Surrogate-model predictions

Formula & Space group & System & Functional & Result \\
\hline
zircon, ZrSiO4 & - & complex of a single S atom replacing O and the Mn-on-Zr substitution at nearest-neighbour separation & ML-estimated HSE06 & binding energy (positive if they attract) (Mn_Zr(0) + S_O(+2) → Mn_Zr–S_O(+2)) 1.15 eV \\
cubic Sc2O3 & Ia-3 & Al_Sc-Re_Sc pair & ML-HSE06 & neutral complex dissociation energy 0.15 eV \\